Machine-learning estimates, not calculations

Ibam Ba2ZnAs2(010) on Fm-3m HoN(100); ML-r2SCAN+rVV10; work of separation per unit area: 0.66 J/m²
ScGe$_2$(010) grown on CuInS$_2$(110); ML-r2SCAN+rVV10 (remark: this method failed a lab check: work of separation); work of separation per unit area: 1.66 J/m²
Cu(111) grown on LaSn$_3$(100); ML-r2SCAN+rVV10; work of separation per unit area: 2.18 J/m²
P-6m2 WN(0001) on P-3m1 Tm2O2S(0001); ML-r2SCAN+rVV10 (remark: this method failed a lab check: work of separation); work of separation per unit area: 2.69 J/m²
VN(100) grown on FePd(001); ML-r2SCAN+rVV10; work of separation per unit area: 3.63 J/m²
Zr$_3$Al$_3$C$_5$(0001) grown on HoTl(111); ML-r2SCAN+rVV10; work of separation per unit area: 2.15 J/m²
ThN(100) grown on CuAu$_3$(110); ML-r2SCAN+rVV10; work of separation per unit area: 2.49 J/m²
Fm-3m Rh2P(110) on P-43m Cu3TaSe4(110); ML-r2SCAN+rVV10 (remark: this method failed a lab check: work of separation); work of separation per unit area: 1.22 J/m²
NiSi(111) grown on YH$_2$(111); ML-r2SCAN+rVV10; work of separation per unit area: 2.51 J/m²
R-3m RbTmO2(10-14) on P21/c BaO2H2(001); ML-r2SCAN+rVV10; work of separation per unit area: 0.97 J/m²
P-6m2 MoC(11-20) on R3m NiS(10-11); ML-r2SCAN+rVV10; work of separation per unit area: 3.33 J/m²
HfIr$_3$(100) grown on Ba$_5$Sb$_4$(100); ML-r2SCAN+rVV10 (remark: this method failed a lab check: work of separation); work of separation per unit area: 3.05 J/m²
IrGe$_4$(10$\bar{1}$0) grown on α-W(100); ML-r2SCAN+rVV10; work of separation per unit area: 4.05 J/m²
Sb(0001) on HfO2(110) (polar orthorhombic hafnia structure); ML-r2SCAN+rVV10 (remark: this method failed a lab check: a work of adhesion's change between two substrates); interface separation energy: 0.58 J/m²
Nb(110) deposited on TiSi$_2$(010) (C54 structure); ML-r2SCAN+rVV10 (remark: this method has passed no lab check, and failed one on pairs that react); interface separation energy: 3.93 J/m²
Pm-3m TiRu(111) on Fm-3m RbI(100); ML-r2SCAN+rVV10 (remark: this method failed a lab check: work of separation); work of separation per unit area: 0.75 J/m²
Pnma TiB(101) on R-3m Sr2NBr(0001); ML-r2SCAN+rVV10 (remark: this method failed a lab check: work of separation); work of separation per unit area: 0.94 J/m²
Fm-3m Ir(100) on P4/mmm CuAu(101); ML-r2SCAN+rVV10; work of separation per unit area: 3.87 J/m²
MgAu(100) grown on InF$_3$(10$\bar{1}$1); ML-r2SCAN+rVV10 (remark: this method failed a lab check: work of separation); work of separation per unit area: 2.38 J/m²
Zr$_2$N$_2$S(0001) grown on AcOBr(001); ML-r2SCAN+rVV10; work of separation per unit area: 0.28 J/m²
Pnma PdSi(111) on I4/mcm TiSb2(101); ML-r2SCAN+rVV10; work of separation per unit area: 1.83 J/m²
Pm-3m VRh3(111) on P63/mmc Ti3AlC2(0001); ML-r2SCAN+rVV10; work of separation per unit area: 5.29 J/m²
I41/amd Mo2N(101) on I41md NbP(103); ML-r2SCAN+rVV10; work of separation per unit area: 4.05 J/m²
Zr$_5$Si$_3$(0001) grown on Mg(10$\bar{1}$0); ML-r2SCAN+rVV10; work of separation per unit area: 2.05 J/m²